# Predictions of a model fitted to DFT for known or invented materials (not simulated directly)

When Y4Cu in #64 is calculated with ML-r2SCAN+rVV10, the stiffness matrix element C44 is 24.8 GPa.
When Ba2Al6Ga2Co5Pt2 in I-4m2 is calculated with ML-r2SCAN, the stiffness matrix element C44 is 47.0 GPa.
We ran ML-r2SCAN+rVV10 on RbSrIBr2 in #2 and found that its stiffness matrix element C44 is 6.4 GPa.
When ZrTa12Mo4Pt3W20 in #123 is calculated with ML-r2SCAN, the stiffness matrix element C44 is 99.2 GPa.
When CaHf(CO3)2 in R-3 is calculated with ML-r2SCAN, the stiffness matrix element C44 is 40.5 GPa.
When Y3Ca4Ag in P4/mmm is calculated with ML-r2SCAN, the stiffness matrix element C44 is 20.4 GPa.
When Ga3IrSe3 in #2 is calculated with ML-r2SCAN+rVV10, the stiffness matrix element C44 is 34.7 GPa.
When SrAuCu in #187 is calculated with ML-r2SCAN, the stiffness matrix element C44 is 23.0 GPa.
We ran ML-r2SCAN on Sr3Ca4Au4 in #186 and found that its stiffness matrix element C44 is 9.8 GPa.
We ran ML-r2SCAN on Zr6Bi2Se in #38 and found that its stiffness matrix element C44 is 44.9 GPa.
When BaPdPtTlIn in #166 is calculated with ML-r2SCAN, the stiffness matrix element C44 is 17.1 GPa.
We ran ML-r2SCAN on Pb2Zr2O5 in Imma and found that its stiffness matrix element C44 is 37.2 GPa.